InSe(0001) (P63/mmc) with a BaPbO3(121) overlayer by ML-r²SCAN+rVV10 with HSE06 band edges -> valence offset (film less substrate) -0.88 eV
Rb2PtCl6(100) with a NaF(100) overlayer by ML-r²SCAN+rVV10 with HSE06 band edges -> valence offset (film less substrate) -2.07 eV
RuS2(100) with a Bi2Se3(0001) overlayer by ML-r²SCAN+rVV10 with HSE06 band edges -> valence offset (film less substrate) 0.23 eV
AlGaSb2(100) (P-4m2) [zincblende (110)] with an As2Se3(010) overlayer by ML-r²SCAN+rVV10 with HSE06 band edges -> valence offset (film less substrate) -0.99 eV
GaAs(111)B with a LaSb5O12(10-14) overlayer by ML-r²SCAN+rVV10 with HSE06 band edges -> valence offset (film less substrate) -2.96 eV
PtS(112) with a MgI2(0001) overlayer by ML-r²SCAN+rVV10 with HSE06 band edges -> valence offset (film less substrate) -1.62 eV
Ca5P3O12F(11-20) with a Li2S(111) overlayer by ML-r²SCAN+rVV10 with HSE06 band edges -> valence offset (film less substrate) 2.36 eV
InSe(0001) (P63/mmc) with a LiZnP(110) overlayer by ML-r²SCAN+rVV10 with HSE06 band edges -> valence offset (film less substrate) 1.19 eV
TaRuSb(110) with an AlInN2(110) [wurtzite (10-10)] overlayer by ML-r²SCAN+rVV10 with HSE06 band edges -> valence offset (film less substrate) -1.70 eV
P-3m1 ZrS2(0001) on P-3m1 BaMg2P2(0001) by ML-r²SCAN+rVV10 with HSE06 band edges -> valence offset (film less substrate) -1.06 eV
InGaO3(11-20) with an AlGaAs2(100) [zincblende (110)] overlayer by ML-r²SCAN+rVV10 with HSE06 band edges -> valence offset (film less substrate) 2.95 eV
cubic CdSe(110) with an AlP(110) overlayer, coincidence cell 2 by ML-r²SCAN+rVV10 with HSE06 band edges -> valence offset (film less substrate) 0.09 eV
ZnTe(110) with a CaH2(001) overlayer by ML-r²SCAN+rVV10 with HSE06 band edges -> valence offset (film less substrate) -1.60 eV
Ta2O5(110) with an ilmenite-type CaSnO3(10-14) overlayer by ML-r²SCAN+rVV10 with HSE06 band edges -> valence offset (film less substrate) -0.41 eV
CdF2(111) with a Ga2MgGeSe4(010) (Pmn21) overlayer by ML-r²SCAN+rVV10 with HSE06 band edges -> valence offset (film less substrate) 4.28 eV
PtS(110) with a BaHBr(001) overlayer by ML-r²SCAN+rVV10 with HSE06 band edges -> valence offset (film less substrate) -1.23 eV
AlSb(100) with a Ba4As2O(101) overlayer by ML-r²SCAN+rVV10 with HSE06 band edges -> valence offset (film less substrate) -0.09 eV
Pm-3m BaSnO3(110) on P-4m2 InGaP2(001) [zincblende (100)] by ML-r²SCAN+rVV10 with HSE06 band edges -> valence offset (film less substrate) -2.73 eV
BaI2(001) with an AlAsO4(0001) overlayer by ML-r²SCAN+rVV10 with HSE06 band edges -> valence offset (film less substrate) -2.93 eV
GaP(110) with a HfSe2(0001) overlayer by ML-r²SCAN+rVV10 with HSE06 band edges -> valence offset (film less substrate) -0.14 eV
BaSiF6(10-10) with a Ba2ZnBi2(010) overlayer by ML-r²SCAN+rVV10 with HSE06 band edges -> valence offset (film less substrate) 7.04 eV
P21/c SrNb2O6(101) on P212121 BaGeO3(001) by ML-r²SCAN+rVV10 with HSE06 band edges -> valence offset (film less substrate) 0.12 eV
Si(110) with a Nb2Se9(001) overlayer, coincidence cell 2 by ML-r²SCAN+rVV10 with HSE06 band edges -> valence offset (film less substrate) -0.15 eV
Pn-3m SiC2N4(100) on Fm-3m Cs2PbCl6(111) by ML-r²SCAN+rVV10 with HSE06 band edges -> valence offset (film less substrate) 0.80 eV
F-43m InAs(110) on P21/c Bi2O3(10-1) by ML-r²SCAN+rVV10 with HSE06 band edges -> valence offset (film less substrate) 1.38 eV
BaZrN2(001) with a CaMg2N2(0001) overlayer by ML-r²SCAN+rVV10 with HSE06 band edges -> valence offset (film less substrate) 0.41 eV
SrMoO4(001) with a CaMg2As2(0001) overlayer by ML-r²SCAN+rVV10 with HSE06 band edges -> valence offset (film less substrate) 4.57 eV
AlGaAs2(001) [zincblende (100)] with a CaAl4O7(100) overlayer by ML-r²SCAN+rVV10 with HSE06 band edges -> valence offset (film less substrate) -3.28 eV
DyCl3(001) with a LaYO3(100) overlayer by ML-r²SCAN+rVV10 with HSE06 band edges (remark: 4f levels left out) -> valence offset (film less substrate) 0.75 eV
SrMg2Bi2(0001) with a cubic HfO2(111) overlayer by ML-r²SCAN+rVV10 with HSE06 band edges -> valence offset (film less substrate) -4.81 eV
Li2O(111) with a Ba4As2O(001) overlayer by ML-r²SCAN+rVV10 with HSE06 band edges -> valence offset (film less substrate) 2.38 eV
InP(110) with a Bi2S3(100) overlayer by ML-r²SCAN+rVV10 with HSE06 band edges -> valence offset (film less substrate) -1.01 eV